{"formula": "amorphous Ge9Ga8Te83", "xc": "ML-HSE06", "remark": "a learned potential made the glass", "predicted band gap (tail states excluded) [eV]": 1.22}
{"formula": "amorphous gallium-silicon-tellurium (14 at.% Ga, 7 at.% Si and 79 at.% Te)", "xc": "ML-HSE06", "remark": "a learned potential made the glass", "predicted band gap (tail states excluded) [eV]": 1.32}
{"formula": "amorphous Ti41Mg32Si27 oxide", "xc": "ML-r²SCAN", "remark": "a learned potential made the glass", "predicted band gap E_g including band-tail states [eV]": 3.09}
{"formula": "amorphous Ge30.3Y4.5O60.6N4.6", "xc": "ML-HSE06", "remark": "a learned potential made the glass", "predicted band gap E_g including band-tail states [eV]": 4.15}